ML-DFT-r2SCAN predicts that PdSn3 on GaAs(001) has an interface energy of 0.66 J/m².
ML-HSE06 on a learned potential's paths predicts that interstitial Li diffusion in lithium cobalt oxide (Li<sub>2</sub>CoO<sub>2</sub>) (I4<sub>1</sub>/acd, no. 142) (ion charge: 2, path: the easiest) has a migration barrier of 0.37 eV.
ML-DFT-r2SCAN predicts that the K-Mg-In-Au compound K<sub>6</sub>MgIn<sub>3</sub>Au<sub>8</sub> (P4/mmm, no. 123) has a bulk modulus of 29.1 GPa.
ML-DFT-PBEsol gives Mg<sub>2</sub>Ti<sub>7</sub>CoSb<sub>21</sub>Rh<sub>7</sub> (P1, no. 1) a resistivity at 300 K of 118 μΩ cm.
ML-r²SCAN+rVV10 predicts that ferroelectric orthorhombic HfO<sub>2</sub> (110) on orthorhombic antiperovskite Ca<sub>3</sub>AsN (001), fit 2 (remark: this method failed a lab check) has a work of separation of 1.85 J/m².
ML-DFT-r2SCAN gives AlSi3N5 (P21/c) a formation energy of -1.31 eV/atom.
ML-r²SCAN+rVV10 predicts that the (001) surface of Ca11LaCd10As9Te9 (Cm) has a surface energy of 0.65 J/m2.
ML-DFT-r2SCAN predicts that the indium–silver anti-site defect pair in Ag-In-Ga compound Ag<sub>14</sub>InGa (Amm2, no. 38) (charge: 0) has an energy to exchange two nearby atoms of -0.04 eV.
ML-DFT-r2SCAN gives SnTa2O6 (P-31m) a hole mass of 0.58 m_e.
ML-DD-RSH-CAM gives Al on Zn's site in ZnMnSeS (R3m) (remark: further charges may be stable) a transition level above valence band (0/-1) of 3.50 eV.
ML-DFT-r2SCAN predicts that TiZnAlGe (Pmmm) has a formation energy of -0.29 eV/atom.
ML-DD-RSH-CAM gives a P-site vacancy in calcium aluminum phosphide (Ca<sub>3</sub>Al<sub>8</sub>P<sub>14</sub>) (P2<sub>1</sub>/c, no. 14) (remark: further charges may be stable) a transition level above valence band (0/-1) of 1.46 eV.